Approximate values from a learned model for materials that may not exist (not calculations):

When LaAl0.5Y0.5O3/La0.5Bi0.5InO3 on Sr0.5Pb0.5Zr0.25Hf0.75O3(001) is calculated with an ML model of a dielectric-dependent hybrid + SOC (remark: this method failed a lab check), the conduction band offset of the second layer with respect to the first layer is -1.85 eV. We ran an ML model of a dielectric-dependent hybrid + SOC on the YAlO$_{3}$/NaSbO$_{3}$ heterojunction grown on NdScO$_{3}$(001) (remark: this method failed a lab check) and found that its conduction band offset of the second layer with respect to the first layer is -4.04 eV. When the K$_{0.5}$Ag$_{0.5}$Ta$_{0.5}$Nb$_{0.5}$O$_{3}$/PbSnO$_{3}$ heterojunction grown on PbSnO$_{3}$(001) is calculated with an ML model of a dielectric-dependent hybrid + SOC (remark: this method failed a lab check), the conduction band offset of the second layer with respect to the first layer is 0.25 eV. We ran an ML model of a dielectric-dependent hybrid + SOC on PbHfO3/Ba0.5Sr0.5Zr0.75Sn0.25O3 on SrHfO3(001) (remark: this method failed a lab check) and found that its conduction band offset of the second layer with respect to the first layer is 1.33 eV. We ran an ML model of a dielectric-dependent hybrid + SOC on the Ba$_{0.5}$Pb$_{0.5}$TiO$_{3}$/SrSnO$_{3}$ heterojunction grown on AgNbO$_{3}$(001) (remark: this method failed a lab check) and found that its conduction band offset of the second layer with respect to the first layer is 0.45 eV. We ran an ML model of a dielectric-dependent hybrid + SOC on the YScO$_{3}$/Sr$_{0.5}$Pb$_{0.5}$TiO$_{3}$ heterojunction grown on KTaO$_{3}$(001) (remark: this method failed a lab check) and found that its conduction band offset of the second layer with respect to the first layer is -2.98 eV. When the β-AlGaO$_{3}$/β-Al$_{0.5}$In$_{0.5}$GaO$_{3}$ heterojunction grown on β-AlGaO$_{3}$(010) is calculated with an ML model of a dielectric-dependent hybrid + SOC (remark: this method failed a lab check), the conduction band offset of the second layer with respect to the first layer is -1.36 eV. When the Ca$_{0.5}$Pb$_{0.5}$ZrO$_{3}$/BiInO$_{3}$ heterojunction grown on BaSn$_{0.25}$Ti$_{0.75}$O$_{3}$(001) is calculated with an ML model of a dielectric-dependent hybrid + SOC (remark: this method failed a lab check), the conduction band offset of the second layer with respect to the first layer is -1.03 eV.